Estimated by a model fitted to DFT

Within surrogate HSE06, the 1NN complex of the As_Zr substitutional defect with the Be-on-Zr substitution in HfZrO4 [Pc] (an ordered alloy) is found to have a pair binding energy for a Fermi level at mid-gap of 0.79 eV.

Within surrogate HSE06, the 1NN complex of a vacancy left by a missing Hf atom with Cu at an interstitial site in monoclinic HfO2 [P21/c] is found to have a binding energy for v_Hf(-1) + Cu_i(+2) → v_Hf–Cu_i(+1) of 2.9 eV.

Niobium in place of one silicon atom beside substitutional arsenic on the silicon sublattice in quartz (SiO2) [P3221] was studied in ML-estimated HSE06, where its pair binding energy at total charge 0 equals 2.24 eV.

Within ML-predicted HSE06, C in place of one Cd atom next to a K atom at an interstitial site in zinc-blende CdTe is found to have a binding energy (positive if they attract) (C_Cd(0) + K_i(+1) → C_Cd–K_i(+1)) of 0.43 eV.

The nearest-neighbour pair of the V_N defect and I occupying one N site in 2H-AlN was studied in estimated HSE06, where its binding energy in the neutral charge state equals 2.27 eV.

Within estimated HSE06, Zr at a site normally held by Si and Br at a site normally held by N on neighbouring sites in beta-Si3N4 [P63/m] is found to have a binding energy in the neutral charge state of 1.06 eV.

Within estimated HSE06, the Co_i-Cu_i pair in diamond cubic Si is found to have a binding energy (positive if they attract) (between neutral defects) of 0.64 eV.

Within estimated HSE06, the Br_S-Re_Mo pair in 2H-MoS2 [P63/mmc] is found to have a binding energy (positive if they attract) (Br_S(+1) + Re_Mo(0) + e⁻ → Br_S–Re_Mo(0)) of 0.11 eV.